{"formula": "Br8 Hg2 K1 V1", "sg": "#2", "xc": "ML-r²SCAN+rVV10", "CBM effective mass [m₀]": 13.1}